ML-r2SCAN+rVV10 with HSE06 band edges gives As on Se's site in Sr3ZrSe5 (Pnma) (remark: further charges may be stable) a (+1/0) charge transition level above the VBM of 0.53 eV.

ML-HSE06 hybrid DFT gives the point defect Cl_{O} in gallium sesquioxide (Pbcn) (remark: further charges may be stable) a (+1/0) charge transition level above the VBM of 4.35 eV.